Predictions of a model fitted to DFT for real and hypothetical materials

crystal  symmetry  theory  remark  result
monoclinic NdCuS2(001)/orthorhombic BaSiN2(010)  -  ML-r2SCAN+rVV10 with HSE06 band edges  4f levels left out  valence band offset (NdCuS2 relative to BaSiN2) -1.4 eV
Pt8Pd12Fe3Mn  P4/mmm  ML-r2SCAN  -  bulk modulus 207 GPa
SrSnO3/CaSnO3 interface on SrTiO3(001)  -  an ML model of a dielectric-dependent hybrid + spin-orbit coupling  this method failed a lab check  valence band offset (SrSnO3 relative to CaSnO3) 0.1 eV
Al2Ge2O7  Fdd2  ML-r2SCAN  -  effective mass (holes) 5 m0
MoAg5Ge  P4/mmm  ML-r2SCAN  -  elastic shear modulus 33 GPa
TiSe2–1L-Bi2Te3 interface  -  ML-r2SCAN+rVV10  -  work of separation without relaxation 0.3 J m⁻²
sodium cobalt oxide (NaCoO2)  P63/mmc  ML-r2SCAN+U+rVV10  -  elastic shear modulus 103 GPa
PdCu2S3  R-3  ML-r2SCAN+U  -  estimated Eg 0.0 eV